Estimates, from a fitted model

# ML-estimated enthalpy of formation [eV/atom]; ML-estimated atomic volume Ω [Å³]; ML-estimated Young's modulus E [GPa]; ML-estimated melting point [kelvins]; ML-estimated Debye temperature [K]
CaAgAs3O9: -1.66 13.53 87 1124 368
Ag11GeSb3S15: -0.20 23.0 33.2 905 182
Pd4Pt: -0.02 14.79 151 1759 265
AuGe3: 0.04 19.60 76 693 220
HfAl1.21Zn1.79: -0.43 16.54 183 1484 380
Cs2CuI4: -1.18 45.8 12.0 643 93.0
Gd3NdO6: -3.77 15.39 157 2474 370
Br3HgK: -1.17 33.1 20.2 570 126
Sc0.7Zn0.3O: -3.21 11.96 204 2078 589
BaIn2: -0.50 33.3 54 1182 193
TaCr1.99Cu0.01: -0.08 14.04 254 2276 417
Si4Ag15: 0.05 16.46 92 975 226
La2Pr2H6O9: -2.53 11.49 85 1275 361
TbV3InCo: -0.18 16.94 145 1421 329
SrVSe2(PSe4): -0.80 26.2 31.9 1021 183
AlPd4: -0.55 14.48 166 1608 303
SrSm4Lu2O10: -3.74 14.69 176 2421 391
Tl(AgSe)2: -0.18 24.0 32.3 823 133
RbAuI4: -0.63 41.0 14.2 605 97.8
Na3AgTe2: -0.84 29.3 28.3 991 177
SiMg13: -0.06 22.4 56 848 403
K6HgTe4: -1.04 38.9 20.3 1030 142
SrBr2(H2O)2 (C2/c, no. 15): -1.55 15.15 32.7 645 239
Ni3Te4: -0.25 20.5 80 1118 236